Values estimated by a neural network (not calculations):

AgCuMgSiTe4 in Cm | ML-r²SCAN+rVV10 | formation enthalpy -0.29 eV per atom
NaSbO3/Sr0.5Pb0.5Sn0.25Ti0.75O3 on SrSnO3(001) | an ML model of a dielectric-dependent hybrid + spin-orbit coupling (remark: this method failed a lab check) | conduction band offset E$_{c}$(Sr$_{0.5}$Pb$_{0.5}$Sn$_{0.25}$Ti$_{0.75}$O$_{3}$) − E$_{c}$(NaSbO$_{3}$) 1.40 eV
AlSiHfLaO$_{x}$ glass (Al:Si:Hf:La = 47:21:20:12) | ML-r²SCAN+rVV10 (remark: a learned potential made the glass) | energy of formation ΔE$_{f}$ -3.34 eV per atom
TlSnCl3 in P21/c | ML-r²SCAN and r²SCAN+rVV10 | low-frequency dielectric constant 17.0